# Approximate values from a learned model for materials that may not exist (not calculations)

Formula  Space group  System  Theory  Remark  Result
monoclinic tin iridium sulfide (SnIr2S5)  P2/m  -  ML-r²SCAN+rVV10  -  average speed of sound 2.5 km/s
La5NiGa2  Pbam  -  ML-r2SCAN  -  root-mean-square Fermi velocity 2.1 ×10⁵ m/s
orthorhombic Ba3TeS2  Immm  -  ML-r²SCAN+rVV10 and r²SCAN  -  E_b (hole polaron) 67 meV
Sb4(P2S6)3  P21/c  -  ML-r²SCAN+rVV10 shifted to the HSE06 gap  -  direct optical absorption onset E_onset at 10 μm⁻¹ 3.2 eV
orthorhombic Ni3Na6I8Br4  Cmmm  -  ML-r²SCAN+U+rVV10  -  CB1–CB2 separation within the CBM spin channel 0.0 eV
Fm-3m Al(110) on Fm-3m Xe(100)  -  -  ML-r²SCAN+rVV10 with HSE06 band edges  this method failed a lab check  p-type barrier height 4.1 eV
triclinic magnesium zinc cobalt selenide (Mg3Zn2Co2Se8)  P1  temp. 300 K  ML-r2SCAN  -  lattice thermal diffusivity 3.1 mm²/s
hexagonal dysprosium iodate  P63  Cl incorporated on the O sublattice  ML-HSE06  further charges may be stable; 4f levels left out  charge-state transition level (+1/0) under the CBM 2.4 eV
hexagonal yttrium zirconium platinum selenide (Y3Zr3PtSe2)  P-62m  -  ML-r2SCAN  -  hyperbolic bandwidth 0.00 eV
cubic intermetallic TaMnFeSn  F-43m  -  ML-r2SCAN  -  elastic modulus c12 101 GPa
I41/a CaMoO4(112) on Fm-3m Li2S(111)  -  -  ML-r²SCAN+rVV10  -  interface dipole barrier 0.4 eV
orthorhombic InBaSiH  Pmc21  -  ML-r²SCAN + SOC  -  spin splitting of the valence band 0.5 meV
tetragonal intermetallic YIrSn3  I4mm  -  ML-r2SCAN  -  crystal density 8.7 g/cm3
orthorhombic cobalt platinum gallium oxide (CoPtGa2O6)  Pbcn  -  ML-r²SCAN+U  -  lattice vibrational free energy at 298 K 47 meV/atom
hexagonal intermetallic VCoGa  P-62m  -  ML-r2SCAN  -  light transmittance τ_v of a 10 nm layer 12 %
Sr5Co5O14  C2  -  ML-HSE06  -  estimated lowest direct bandgap 2.5 eV